PuLi₂SbSe₄ (space group C2/m, No. 12) | ML-r2SCAN | vibrational contribution to the free energy at 200 K -7.1 meV/atom
Gd3As5S12 (space group I-43m) | ML-r2SCAN | vibrational contribution to the free energy at 200 K 11.7 meV/atom